crystal  method  remark  result
interface of β-Al0.25Ga1.75O3 with β-Al1.25In0.25Ga0.5O3, (010) orientation, at the in-plane lattice constant of β-AlGaO3  an ML model of a dielectric-dependent hybrid with spin–orbit coupling  this method failed a lab check  conduction band offset of β-Al1.25In0.25Ga0.5O3 with respect to β-Al0.25Ga1.75O3 0.48 eV
LaGaO3/AgNbO3 on SrTiO3(001)  an ML model of a dielectric-dependent hybrid with spin–orbit coupling  this method failed a lab check  conduction band offset of AgNbO3 with respect to LaGaO3 -2.67 eV
interface of NaTaO3 with PbHf0.25Ti0.75O3, (001) orientation, at the in-plane lattice constant of SrTiO3  an ML model of a dielectric-dependent hybrid with spin–orbit coupling  this method failed a lab check  conduction band offset of PbHf0.25Ti0.75O3 with respect to NaTaO3 -0.58 eV
interface of BaHf0.5Ge0.5O3 with BiAl0.25Sc0.75O3, (001) orientation, at the in-plane lattice constant of AgNbO3  an ML model of a dielectric-dependent hybrid with spin–orbit coupling  this method failed a lab check  conduction band offset of BiAl0.25Sc0.75O3 with respect to BaHf0.5Ge0.5O3 -1.74 eV
SrTiO3/Sr0.5Pb0.5ZrO3 on KTa0.5Nb0.5O3(001)  an ML model of a dielectric-dependent hybrid with spin–orbit coupling  this method failed a lab check  conduction band offset of Sr0.5Pb0.5ZrO3 with respect to SrTiO3 1.37 eV
NaTa0.25Nb0.75O3/PbTiO3 on KTaO3(001)  an ML model of a dielectric-dependent hybrid with spin–orbit coupling  this method failed a lab check  conduction band offset of PbTiO3 with respect to NaTa0.25Nb0.75O3 0.16 eV
interface of β-Al1.5In0.5O3 with β-In0.5Ga1.5O3, (010) orientation, at the in-plane lattice constant of β-Al1.5In0.5O3  an ML model of a dielectric-dependent hybrid with spin–orbit coupling  this method failed a lab check  conduction band offset of β-In0.5Ga1.5O3 with respect to β-Al1.5In0.5O3 -1.32 eV
interface of Ba0.5Pb0.5Hf0.5Sn0.5O3 with BaSnO3, (001) orientation, at the in-plane lattice constant of SrTiO3  an ML model of a dielectric-dependent hybrid with spin–orbit coupling  this method failed a lab check  conduction band offset of BaSnO3 with respect to Ba0.5Pb0.5Hf0.5Sn0.5O3 -1.58 eV
β-In0.25Ga1.75O3/β-Al1.5In0.5O3 on β-Al0.75Ga1.25O3(010)  an ML model of a dielectric-dependent hybrid with spin–orbit coupling  this method failed a lab check  conduction band offset of β-Al1.5In0.5O3 with respect to β-In0.25Ga1.75O3 1.07 eV
interface of LaGaO3 with CaSnO3, (001) orientation, at the in-plane lattice constant of KTaO3  an ML model of a dielectric-dependent hybrid with spin–orbit coupling  this method failed a lab check  conduction band offset of CaSnO3 with respect to LaGaO3 -1.39 eV
interface of K0.5Na0.5TaO3 with Ca0.5Pb0.5SnO3, (001) orientation, at the in-plane lattice constant of Ba0.5Pb0.5TiO3  an ML model of a dielectric-dependent hybrid with spin–orbit coupling  this method failed a lab check  conduction band offset of Ca0.5Pb0.5SnO3 with respect to K0.5Na0.5TaO3 0.42 eV
interface of BaTi0.5Ge0.5O3 with LaScO3, (001) orientation, at the in-plane lattice constant of KNbO3  an ML model of a dielectric-dependent hybrid with spin–orbit coupling  this method failed a lab check  conduction band offset of LaScO3 with respect to BaTi0.5Ge0.5O3 1.91 eV
SrSn0.5Ti0.5O3/CaZrO3 on Sr0.5Pb0.5Zr0.25Sn0.75O3(001)  an ML model of a dielectric-dependent hybrid with spin–orbit coupling  this method failed a lab check  conduction band offset of CaZrO3 with respect to SrSn0.5Ti0.5O3 0.90 eV
β-Al0.25In0.25Ga1.5O3/β-AlGaO3 on β-Al0.25In0.25Ga1.5O3(001)  an ML model of a dielectric-dependent hybrid with spin–orbit coupling  this method failed a lab check  conduction band offset of β-AlGaO3 with respect to β-Al0.25In0.25Ga1.5O3 0.83 eV
interface of β-Al1.5Ga0.5O3 with β-Al0.75Ga1.25O3, (010) orientation, at the in-plane lattice constant of β-Al1.5In0.25Ga0.25O3  an ML model of a dielectric-dependent hybrid with spin–orbit coupling  this method failed a lab check  conduction band offset of β-Al0.75Ga1.25O3 with respect to β-Al1.5Ga0.5O3 -0.72 eV
interface of Ba0.5Ca0.5Zr0.5Hf0.5O3 with LaScO3, (001) orientation, at the in-plane lattice constant of BaHf0.75Sn0.25O3  an ML model of a dielectric-dependent hybrid with spin–orbit coupling  this method failed a lab check  conduction band offset of LaScO3 with respect to Ba0.5Ca0.5Zr0.5Hf0.5O3 0.71 eV
interface of CaSnO3 with LaAlO3, (001) orientation, at the in-plane lattice constant of Ba0.5Ca0.5SnO3  an ML model of a dielectric-dependent hybrid with spin–orbit coupling  this method failed a lab check  conduction band offset of LaAlO3 with respect to CaSnO3 1.34 eV
interface of β-Al0.75Ga1.25O3 with β-In0.25Ga1.75O3, (001) orientation, at the in-plane lattice constant of β-Al0.75Ga1.25O3  an ML model of a dielectric-dependent hybrid with spin–orbit coupling  this method failed a lab check  conduction band offset of β-In0.25Ga1.75O3 with respect to β-Al0.75Ga1.25O3 -0.89 eV
interface of Sr0.5Pb0.5TiO3 with LaGaO3, (001) orientation, at the in-plane lattice constant of NaSbO3  an ML model of a dielectric-dependent hybrid with spin–orbit coupling  this method failed a lab check  conduction band offset of LaGaO3 with respect to Sr0.5Pb0.5TiO3 2.01 eV
interface of BaSnO3 with Ba0.5Sr0.5HfO3, (001) orientation, at the in-plane lattice constant of LaScO3  an ML model of a dielectric-dependent hybrid with spin–orbit coupling  this method failed a lab check  conduction band offset of Ba0.5Sr0.5HfO3 with respect to BaSnO3 2.77 eV
interface of β-Al0.75Ga1.25O3 with β-AlIn0.5Ga0.5O3, (001) orientation, at the in-plane lattice constant of β-In0.25Ga1.75O3  an ML model of a dielectric-dependent hybrid with spin–orbit coupling  this method failed a lab check  conduction band offset of β-AlIn0.5Ga0.5O3 with respect to β-Al0.75Ga1.25O3 -0.36 eV
interface of Sr0.5Pb0.5TiO3 with AgTaO3, (001) orientation, at the in-plane lattice constant of SrTiO3  an ML model of a dielectric-dependent hybrid with spin–orbit coupling  this method failed a lab check  conduction band offset of AgTaO3 with respect to Sr0.5Pb0.5TiO3 0.17 eV
β-AlIn0.25Ga0.75O3/β-Al1.5In0.5O3 on β-Al0.25In0.25Ga1.5O3(010)  an ML model of a dielectric-dependent hybrid with spin–orbit coupling  this method failed a lab check  conduction band offset of β-Al1.5In0.5O3 with respect to β-AlIn0.25Ga0.75O3 0.21 eV
interface of β-Ga2O3 with β-Al0.25In0.5Ga1.25O3, (−201) orientation, at the in-plane lattice constant of β-Ga2O3  an ML model of a dielectric-dependent hybrid with spin–orbit coupling  this method failed a lab check  conduction band offset of β-Al0.25In0.5Ga1.25O3 with respect to β-Ga2O3 -0.04 eV
Sr0.5Ca0.5ZrO3/SrTiO3 on SrTiO3(001)  an ML model of a dielectric-dependent hybrid with spin–orbit coupling  this method failed a lab check  conduction band offset of SrTiO3 with respect to Sr0.5Ca0.5ZrO3 -1.82 eV
interface of β-In0.25Ga1.75O3 with β-AlGaO3, (001) orientation, at the in-plane lattice constant of β-Al0.5Ga1.5O3  an ML model of a dielectric-dependent hybrid with spin–orbit coupling  this method failed a lab check  conduction band offset of β-AlGaO3 with respect to β-In0.25Ga1.75O3 1.14 eV
interface of KTa0.5Nb0.5O3 with SrZr0.25Sn0.75O3, (001) orientation, at the in-plane lattice constant of KNbO3  an ML model of a dielectric-dependent hybrid with spin–orbit coupling  this method failed a lab check  conduction band offset of SrZr0.25Sn0.75O3 with respect to KTa0.5Nb0.5O3 1.76 eV
interface of AgNbO3 with SrTiO3, (001) orientation, at the in-plane lattice constant of KTaO3  an ML model of a dielectric-dependent hybrid with spin–orbit coupling  this method failed a lab check  conduction band offset of SrTiO3 with respect to AgNbO3 0.62 eV
interface of NaNbO3 with AgSbO3, (001) orientation, at the in-plane lattice constant of SrTiO3  an ML model of a dielectric-dependent hybrid with spin–orbit coupling  this method failed a lab check  conduction band offset of AgSbO3 with respect to NaNbO3 -1.75 eV
K0.5Ag0.5SbO3/KTaO3 on SrSnO3(001)  an ML model of a dielectric-dependent hybrid with spin–orbit coupling  this method failed a lab check  conduction band offset of KTaO3 with respect to K0.5Ag0.5SbO3 2.06 eV
interface of LaLuO3 with Ba0.5Pb0.5ZrO3, (001) orientation, at the in-plane lattice constant of BaTiO3  an ML model of a dielectric-dependent hybrid with spin–orbit coupling  this method failed a lab check  conduction band offset of Ba0.5Pb0.5ZrO3 with respect to LaLuO3 -2.48 eV
interface of β-In0.25Ga1.75O3 with β-Al1.25In0.25Ga0.5O3, (010) orientation, at the in-plane lattice constant of β-AlGaO3  an ML model of a dielectric-dependent hybrid with spin–orbit coupling  this method failed a lab check  conduction band offset of β-Al1.25In0.25Ga0.5O3 with respect to β-In0.25Ga1.75O3 1.04 eV